Estimates for ideal, clean interfaces

Ce (111) coating on TiSi-terminated Mn5Si3-structured Ti5Si3 (10−11) by ML-predicted r²SCAN+rVV10 (remark: this method has passed no lab check, and failed one on pairs that react) => work of separation 2.83 J/m²
half-Heusler YNiSb (110) on matlockite-type BaHBr (001) by ML-predicted r²SCAN+rVV10 => work of separation 0.44 J/m²
cubic Si (110) on cubic Li2S (110) by ML-predicted r²SCAN+rVV10 => work of separation 1.25 J/m²
tetragonal NbAs (001) on SiO2 (100) (I-42d) by ML-predicted r²SCAN+rVV10 (remark: this method failed a lab check: work of separation) => work of separation 2.99 J/m²
Rh(111) on RhSi(001) (FeSi structure) by ML-predicted r²SCAN+rVV10 (remark: this method has passed no lab check, and failed one on pairs that react) => work of separation 3.94 J/m²
Pm-3m LaMg(110) on Pm-3m HfRu(111) by ML-predicted r²SCAN+rVV10 => work of separation 3.41 J/m²
face-centered cubic Al (111) on orthorhombic Y3TaO7 (110) by ML-predicted r²SCAN+rVV10 (remark: this method failed a lab check: work of separation) => work of separation 1.31 J/m²
L12 ScRh3 (110) on tetragonal Ba2ZrO4 (001) by ML-predicted r²SCAN+rVV10 (remark: this method failed a lab check: work of separation) => work of separation 1.21 J/m²
Ta (110) coating on YB-terminated aluminium diboride-structured YB2 (11−21) by ML-predicted r²SCAN+rVV10 (remark: this method has passed no lab check, and failed one on pairs that react) => work of separation 4.01 J/m²
cubic TiRu (100) on D8m W5Si3 (100) by ML-predicted r²SCAN+rVV10 => work of separation 3.7 J/m²
Au (001) coating on X2 oxyorthosilicate-structured Y2SiO5 (001) by ML-predicted r²SCAN+rVV10 (remark: this method failed a lab check: a work of adhesion's change between two substrates) => work of separation 0.9 J/m²
orthorhombic In4Te3 (010) on cubic RbHgF3 (110) by ML-predicted r²SCAN+rVV10 => work of separation 0.66 J/m²
monoclinic TaSe3 (001) on rhombohedral KHoS2 (0001) by ML-predicted r²SCAN+rVV10 (remark: this method failed a lab check: work of separation) => work of separation 0.34 J/m²
cubic Yb (100) on hexagonal Cr2AlC (0001) by ML-predicted r²SCAN+rVV10 => work of separation 2.41 J/m²
hexagonal MnAs (10-10) on orthorhombic BaPdS2 (110) by ML-predicted r²SCAN+rVV10 (remark: this method failed a lab check: work of separation) => work of separation 0.64 J/m²
P63/mmc AuSn(0001) on F-43m CdSe(111)A by ML-predicted r²SCAN+rVV10 (remark: this method failed a lab check: work of separation) => work of separation 1.18 J/m²
rhombohedral RbLuO2 (10-14) on rhombohedral RbTbSe2 (10-14) by ML-predicted r²SCAN+rVV10 => work of separation 0.65 J/m²
monoclinic NbTe2 (20-1) on CsCl-type HoMg (100) by ML-predicted r²SCAN+rVV10 => work of separation 2.01 J/m²
body-centered cubic V (110) on CrSi2-type NbGe2 (10-10) by ML-predicted r²SCAN+rVV10 => work of separation 4.03 J/m²
cubic V3Sn (100) on tetragonal AuI (001) by ML-predicted r²SCAN+rVV10 (remark: this method failed a lab check: work of separation) => work of separation 1.15 J/m²
hexagonal Ti2GaC (0001) on hexagonal Ta2AlC (0001) by ML-predicted r²SCAN+rVV10 => work of separation 5.7 J/m²
Ta (110) coating on lithiophosphate-structured Li3PO4 (110) by ML-predicted r²SCAN+rVV10 (remark: this method failed a lab check: a work of adhesion's change between two substrates) => work of separation 0.84 J/m²
Fm-3m CoSi2(110) on P-3m1 ZrS2(0001) by ML-predicted r²SCAN+rVV10 (remark: this method failed a lab check: work of separation) => work of separation 0.66 J/m²
orthorhombic Zr3AlN (001) on tetragonal Pt2Si (100) by ML-predicted r²SCAN+rVV10 => work of separation 3.62 J/m²
Co (0001) coating on YB-terminated aluminium diboride-structured YB2 (11−21) by ML-predicted r²SCAN+rVV10 (remark: this method has passed no lab check, and failed one on pairs that react) => work of separation 3.87 J/m²
tetragonal TiAl (001) on cubic AlAs (100) by ML-predicted r²SCAN+rVV10 (remark: this method failed a lab check: work of separation) => work of separation 3.58 J/m²
SiO2 (100) (I-42d) on cubic SrCl2 (110) by ML-predicted r²SCAN+rVV10 => work of separation 1.66 J/m²
hexagonal YB2 (10-11) on cubic TiW (100) [bcc (100)] by ML-predicted r²SCAN+rVV10 => work of separation 3.35 J/m²
trigonal Ti3O (0001) on α-B6O (0001) by ML-predicted r²SCAN+rVV10 (remark: this method failed a lab check: work of separation) => work of separation 4.77 J/m²
tetragonal Zn3P2 (001) on orthorhombic CaZrO3 (010) by ML-predicted r²SCAN+rVV10 => work of separation 1.03 J/m²
wurtzite-stannite Cu2CdSiS4 (110) on tetragonal PtS (110) by ML-predicted r²SCAN+rVV10 => work of separation 0.7 J/m²
FeSi-type PdGa (100) on orthorhombic V3B4 (001) by ML-predicted r²SCAN+rVV10 => work of separation 3.48 J/m²